Properties predicted by machine learning for real and hypothetical materials:

Crystal  Symmetry  Theory  Bulk over shear modulus
Al6Ni5O14  Cmmm  ML-r²SCAN+U  1.9
ZnCo4Nb  F-43m  ML-r²SCAN  3.8
Mo5W6Be  Immm  ML-r²SCAN  2.1
ZnNi2Ba2  Immm  ML-r²SCAN  3.0
Ti2CrKO6  C2/c  ML-r²SCAN+U  1.9
Nb2Pd6B  C2/m  ML-r²SCAN  3.7
Co8In4VZr3Mg4  P2/m  ML-r²SCAN  1.7
AlY2Si2  P4/mbm  ML-r²SCAN  1.4
InZn2Ir8  C2/m  ML-r²SCAN  2.4
Y4Na5Si4O16F  I-4  ML-r²SCAN  2.1
TiGdN3  P1  ML-r²SCAN  2.0
Pt2Zr2La3  R-3m  ML-r²SCAN  2.8
RuSn4Mg2Sr3  P4mm  ML-r²SCAN  2.0
CuZr2Y  P4mm  ML-r²SCAN  2.0
Ag12Ti6La2Ca  P2/m  ML-r²SCAN  2.7
Ir3Te4Se2  C2/m  ML-r²SCAN  1.8
InZrNi  Amm2  ML-r²SCAN  2.1
Co8U2PrSi14H6  P312  ML-r²SCAN  1.7
AcCo4B4  P42/nmc  ML-r²SCAN  2.2
MnGeSb  Fmmm  ML-r²SCAN  1.8
Lu5Te7  C2/m  ML-r²SCAN  1.8
WHfPa  P3m1  ML-r²SCAN  2.8
Pd17Cu5Sr3  F-43m  ML-r²SCAN  3.1
LaZn2Ge2  P4/nmm  ML-r²SCAN  2.3
Ba3Si5  Cmcm  ML-r²SCAN  1.5
Ag3AlSi  P4/nmm  ML-r²SCAN  3.5
Sc3AsS2  Immm  ML-r²SCAN+rVV10  1.6
Ta2WSe6  C2/m  ML-r²SCAN+rVV10  1.7
VNi3Ru3W  Pmm2  ML-r²SCAN  2.3
Ga6ZrMg2HfY6  R-3m  ML-r²SCAN  1.6
Sr3CaZn8  P-3  ML-r²SCAN  2.3
Pd3IrCu7Ga2  P6/mmm  ML-r²SCAN  3.1